Estimated by a model fitted to DFT

compound, space group, system, functional, remark, result
"Hf0.5Zr0.5O2 in hafnia's polar orthorhombic form, with Hf and Zr in alternate (001) planes", -, Al on Hf's site next to interstitial K, ML-estimated HSE06, shallow levels aren't counted, ε(0/-2) referenced to the valence band edge 5.58 eV
quartz (SiO2), P3221, one S atom in place of a host O atom paired with As occupying one O site at nearest-neighbour distance, ML-HSE06, shallow levels aren't counted, E(+2/+1) − E_VBM 1.51 eV
α-BeO, -, complex of a single S atom replacing O and Ag at a site normally held by Be at nearest-neighbour separation, surrogate HSE06, shallow levels aren't counted, transition level above valence band (-1/-3) 9.2 eV
HfSiO4, I41/amd, V_O-Mn_i pair, ML-HSE06, shallow levels aren't counted, transition level above valence band (-1/-2) 6.14 eV
HfO2, Pca21, nearest-neighbor pair of a Sc_Hf substitution and N substituting for O, ML-HSE06, shallow levels aren't counted, "+4/+3 level, VBM-referenced 1.22 eV"
α-Al2O3, -, As_O-Sn_Al pair, estimated HSE06, shallow levels aren't counted, E(+1/0) − E_VBM 2.85 eV
wurtzite GaN, -, C_N substitutional defect and the Ca-on-Ga substitution on neighbouring sites, surrogate HSE06, shallow levels aren't counted, (+2/0) level measured from the valence band maximum 0.8 eV
cubic Y2O3, -, V_O defect with interstitial Cu as its nearest neighbour, estimated HSE06, shallow levels aren't counted, ε(0/-1) above the valence band maximum 4.99 eV
cuprite (Cu2O), -, calcium at a copper site paired with phosphorus substituting for oxygen, estimated HSE06, shallow levels aren't counted, transition level above valence band (+1/0) 0.3 eV
monoclinic ZrO2, -, nearest-neighbor pair of substitutional Sn on the Zr sublattice and a Ca atom occupying a Zr site, surrogate HSE06, shallow levels aren't counted, transition level above valence band (0/-2) 1.38 eV
4H-SiC, P63mc, Pt substituting for C adjacent to the Be interstitial, estimated HSE06, shallow levels aren't counted, "+2/+1 level, VBM-referenced 1.39 eV"
"SiGe, ordered as zinc blende (the real alloy is random)", -, complex of a Ba atom occupying a Si site and interstitial O, ML-predicted HSE06, shallow levels aren't counted, E(0/-1) − E_VBM 0.76 eV
InGaZnO4, P2/m, "Y substituting for Zn directly beside Li occupying one Zn site, an ordered alloy", ML-estimated HSE06, shallow levels aren't counted, ε(+1/0) − E_V 0.27 eV
alpha-Ge, -, N on Ge's site next to interstitial C, ML-predicted HSE06, shallow levels aren't counted, +1/0 ionization level above the VBM 0.13 eV
w-AlN, -, Na on the Al sublattice as a nearest neighbour of interstitial Co, ML-estimated HSE06, shallow levels aren't counted, E(+1/0) − E_VBM 1.42 eV
rutile SnO2, -, substitutional Ta on the Sn site and Lu on the Sn sublattice on neighbouring sites, ML-estimated HSE06, shallow levels aren't counted, transition level above valence band (+1/0) 0.35 eV